Estimates, from a fitted model

Each compound, then its ML-estimated bulk modulus [gigapascals]
NaLiO<sub>0.1</sub>S<sub>0.9</sub> 37.8
K<sub>2</sub>CuO<sub>2</sub> 43.9
Eu<sub>3.48</sub>La<sub>0.52</sub>Bi<sub>3</sub> 40.9
Al<sub>2</sub>(CoC)<sub>3</sub> 202
Ni<sub>2</sub>Mo<sub>3</sub>P 287
Ca2DyNbO6 144
Na2Er2B2SeS10 39.5
Zr<sub>5</sub>Tb<sub>3</sub>F<sub>29</sub> 58
Fe<sub>0.25</sub>Mg<sub>0.75</sub>Al<sub>2</sub>O<sub>4</sub> 205
NaCa2O4 73
Mo0.8Sc0.2N0.86 276
BaFe4I2O13 101
CoNi<sub>2</sub> [Fd-3m, no. 227] 189
LuGaS<sub>2</sub> 51
EuMoO<sub>4</sub> 89
K<sub>0.8</sub>Cu<sub>0.2</sub>SH [P4/nmm, no. 129] 18.2
Nb<sub>0.1</sub>Mo<sub>0.9</sub>Si<sub>2</sub> 212
LaIr<sub>2</sub>P<sub>2</sub> 173
Y6Ti12Sn3C3N22 170
YSiO<sub>4</sub> 172
Fe<sub>1.63</sub>Mg<sub>0.37</sub>SiO<sub>4</sub> 147
GdCrS2.33O0.67 105
Tb3V2Fe3Sb2O19 126
BH15C21O9 11.3
Cs<sub>2</sub>Mg(CO<sub>3</sub>)<sub>2</sub> 39.6
Pd<sub>2</sub>Mo<sub>3</sub>As 245
Eu<sub>0.08</sub>Gd<sub>0.92</sub>FeO<sub>3</sub> 183
SrLaIO<sub>2</sub> 49.8
ZnLiF<sub>3</sub> 79
KZnI3 12.5
La7ZrNi4Mo 52